These calculated values have been blurred a little, so none is exact.

The approximate HSE06 data give the (3+/+) level relative to the valence band maximum for a Sn–S defect pair (SnSi–SO) in α-quartz silicon dioxide (P3221) (remark: S_O–Sn_Si(+3) may not be converged) as about 0.89 eV.
The short answer is that the approximate r2SCAN impurity segregation energy (interface minus bulk GaAs) for magnesium sitting on gallium or indium sites where the In0.5Ga0.5P layer meets the underlying GaAs(001) (incorporated dose: 1.56x10^14 at/cm2) is about -0.11 eV.
For an Y–P defect pair (YZr–PSi) in zirconium orthosilicate (I41/amd), we find the approximate HSE06 pair binding energy (isolated defects minus complex) for neutral pair from neutral constituents to be about 6.3 eV.
Approximate r2SCAN+rVV10 puts the separation work for La(001) on Hf-ended SrHfO3(101) (orthorhombic perovskite structure) (remark: this method failed a lab check: a work of adhesion's change between two substrates) at 1.27 J/m².
Property: (0/−) level relative to the valence band maximum; system: an Y–Mg defect pair (YHf–MgHf) in monoclinic hafnia (P21/c); approximate r2SCAN value: -0.14 eV.
In the approximate r2SCAN description of largely disordered CaCr/a-ZrO2, interfacial oxygen 2 nm⁻² (remark: a learned potential made the glass), the ideal work of separation with unrelaxed surfaces is about 3.71 J/m².
Our approximate r2SCAN with HSE06 band edges estimate of the ΦBp for a WGe2 contact on InAlAs2(110) (remark: this method failed a lab check: a barrier's change between two contacts on one III–V crystal; this method failed a lab check: a barrier's change between two nitrides or other such compounds on Si or Ge) is 1.1 eV.
The approximate LDA (VASP, on a learned potential's structure, mesh ang: 32) prediction for the segregation energy per defect of a (10-13) GB in Ru with C and O interstitials at sites 1 and 2 respectively is about -0.83 eV.
The valence band offset Ev(Al0.25Ga0.75As) − Ev(GaAs) obtained with approximate r2SCAN for the Al0.25Ga0.75As-on-GaAs(001) heterointerface is 0.0 eV.
Going by approximate PBE0, the pair binding energy (isolated defects minus complex) for (v_Si-H_i)• formed from v_Si× + H_i• for a H–vacancy defect pair (H_i–v_Si) in alpha-quartz silicon dioxide (P3221) should be 1.8 eV.
Note on Al-vacancy-assisted migration of Al-site Ge in aluminum (Fm-3m, fcc): solute-vacancy binding energy (positive = attractive) with approximate r2SCAN is 0.12 eV.
For an amorphous Ti0.50Ge0.50 contact on Ge (sample 2) with In at void site 3 of the film, next to 2 Ti and 8 Ge atoms, the electron Schottky barrier shift ΔφBn at the approximate HSE06 with spin–orbit coupling level of theory is 0.0 eV.
Evaluating the conduction band offset Ec(TiO2) − Ec(GaAs) for I41/amd TiO2(112) on F-43m GaAs(110) with approximate r2SCAN+rVV10 with HSE06 band edges gives -1.2 eV.
With approximate r2SCAN+rVV10 with HSE06 band edges, the valence band offset Ev(CrN) − Ev(SrHCl) for cubic CrN(100)/tetragonal SrHCl(001) is 2.95 eV.
For reference, the approximate r2SCAN ΔEm for 3D migration for Sn_i diffusion in LAO (R-3c, rhombohedral, charge state +4) (remark: In r2SCAN a form with the displaced host atom further from the guest, or the host further rearranged, lies up to 0.5 eV below the lowest compact form) is 3.0 eV.
Applied to perovskite YScO3(001)/orthorhombic Sr2Nb2O7(010), approximate r2SCAN+rVV10 with HSE06 band edges gives the conduction band offset Ec(YScO3) − Ec(Sr2Nb2O7) as about 4.18 eV.
Approximate r2SCAN predicts the free energy change per solute atom on segregation from the bulk to grain boundaries for Ru alloyed with Sr (T = 400 K) to be -0.87 eV.
